Estimates, from a fitted model

Columns: ML-estimated bulk modulus B [GPa]; ML-estimated linear thermal expansion coefficient [10⁻⁶ K⁻¹]
C2/m LiNa3(IrO3)2 = 90 18
Mg₀.₆Zn₀.₄F₂ (P4₂/mnm, No. 136) = 100 10
Cd₀.₂₁Mn₀.₇₉Te = 35 5.1
NbAlPb₃ (Cmcm, No. 63) = 66 16
FePCe2 = 61 13
ZnAsPd = 110 16
Ru₀.₆₄Rh₀.₃₆ (P6₃/mmc, No. 194) = 290 7.2
Mg₀.₄₇Fe₀.₅₃O = 150 11
Ta2BiO5 = 150 6.2
EuAl₃Pt₂ = 120 11
H2AlC = 55 11
ZrVPO₇ = 66 -3.0
Mg₂S₄Si = 60 12
KCaH₃ = 26 22
MoGe₇S₁₆ = 20 11
K₂Ni₆As₂C₃O₁₈ = 90 14
ScFeYb₂ (Fm-3m, No. 225) = 41 16
AsHF₆ = 9 30
As₆CHo₂Zr₄ = 110 10
BePSe₃ (R-3, No. 148) = 33 13
CaAu = 52 23
Ta₂AsP = 210 6.8
Pb₀.₆₉Sn₀.₃₁Te = 41 21
SnC₀.₁N₁.₉ = 150 7.6
HoO₂ = 180 10
KTmSe₂ = 41 16
KSiAsO₅ = 78 11
BaFe₂Si₉ = 110 11
TeIrAs = 160 7.3
CeZn2Si2 = 90 14
FeV₂ = 200 8
Sb₂SO₂ = 28 15